{"formula": "amorphous Fe91Zr9 oxide", "xc": "ML-r2SCAN+rVV10", "remark": "a learned potential made the glass", "mass density (ρ) [g/cc]": 5.3}
{"formula": "Gd2 Ni1 O6 Si1", "sg": "No. 148", "xc": "ML-DFT (r2SCAN)", "G [GPa]": 90}